ML estimates for real and hypothetical materials (not calculations)

With ML-r2SCAN+rVV10, we obtain for amorphous Ni51Al25P24 oxide (remark: a learned potential made the glass) a formation energy of -2.4 eV per atom.
With ML-r2SCAN with HSE06 band edges, we obtain for Sc<sub>5</sub>Sn<sub>3</sub> on AlGaAs<sub>2</sub>(110) (remark: this method failed a lab check) an electron Schottky barrier of 0.7 eV.
With ML-r2SCAN, we obtain for Er<sub>2</sub>PtAu (Pmc2<sub>1</sub>, no. 26) a formation energy of -1.2 eV per atom.
Calculations on amorphous SiO2/HfO2 with an oxide layer of 75% Sm and 25% Lu with ML-r2SCAN (remark: a learned potential made the glass; this method failed a lab check; the HfO2 is largely crystalline) yield a ΔVt of -0.43 V.
Calculations on amorphous Nb-doped P<sub>2</sub>O<sub>5</sub> (10 cation % Nb) with ML-r2SCAN+rVV10 (remark: a learned potential made the glass) yield a density (d) of 2.8 g cm⁻³.
With ML-r2SCAN, we obtain for RbAlCl<sub>4</sub> (P2<sub>1</sub>/c, no. 14) an electronic dielectric constant of 2.4.
Calculations on Al2Fe3BSe9 (I41/a) with ML-r2SCAN+rVV10 yield an estimated band gap of 0.6 eV.
With ML-r2SCAN on a learned potential's paths, we obtain for O migration by the vacancy mechanism in Y2UPuO8 (Pmmm) (charge: -2, path: the easiest) an E<sub>m</sub> of 0.6 eV.
With ML-r2SCAN, we obtain for LiBeGa3As4 (I222) an estimated band gap of 1.2 eV.
With ML-HSE06, we obtain for VSnSe (P2<sub>1</sub>/c, no. 14) an estimated band gap of 0.0 eV.
With ML-HSE06, we obtain for F at the O position in Sr<sub>4</sub>InTaO<sub>8</sub> (Cmmm, no. 65) (remark: further charges may be stable) a (0/−1) charge transition level above the VBM of 4.5 eV.
With ML-r2SCAN+rVV10, we obtain for Cr(110) in contact with PbO(001) (remark: this method failed a lab check) a work of separation W<sub>sep</sub> of 1.0 J/m².